Estimates for ideal, clean interfaces

Task: estimate the estimated r2SCAN+rVV10 result for Ba₂ZnBi₂ (010)/Rb₂PtCl₆ (100).
Answer: work of separation 0.36 J/m²

Task: estimate the estimated r2SCAN+rVV10 result for NdCd (110)/CsH (110) (remark: this method failed a lab check: work of separation).
Answer: work of separation 0.78 J/m²

Q: What does estimated r2SCAN+rVV10 give for Fd-3m SrPd2(111) on Fm-3m Ca(110)?
A: The work of separation is 1.81 J/m².

Q: What does estimated r2SCAN+rVV10 give for I41md TaAs(103) on R-3m As(0001)?
A: The work of separation is 0.6 J/m².

Q: What does estimated r2SCAN+rVV10 give for CrB₄ (100)/Mo (110)?
A: The work of separation is 5.95 J/m².

Q: What does estimated r2SCAN+rVV10 give for Gd₂BiO₂ (101)/hexagonal CdSe (112̄0) (remark: this method failed a lab check: work of separation)?
A: The work of separation is 0.53 J/m².

Q: What does estimated r2SCAN+rVV10 give for CrB (021)/In₂Ge₂O₇ (110) (remark: this method failed a lab check: work of separation)?
A: The work of separation is 3.04 J/m².

Task: estimate the estimated r2SCAN+rVV10 result for MoSe₂ (0001)/K₂Te (110).
Answer: work of separation 0.27 J/m²

Q: What does estimated r2SCAN+rVV10 give for the Ce (001)/V₂C (111) interface (remark: this method has passed no lab check, and failed one on pairs that react)?
A: The work of separation is 3.2 J/m².

Q: What does estimated r2SCAN+rVV10 give for the CuAu (101)/YB-terminated YB₂ (112̄1) interface (remark: this method has passed no lab check, and failed one on pairs that react)?
A: The work of separation is 2.51 J/m².

Task: estimate the estimated r2SCAN+rVV10 result for SnO₂ (110)/cubic GeTe (100).
Answer: work of separation 1.17 J/m²

Task: estimate the estimated r2SCAN+rVV10 result for Au (100)/K₃Bi (101̄0) (remark: this method failed a lab check: work of separation).
Answer: work of separation 1.07 J/m²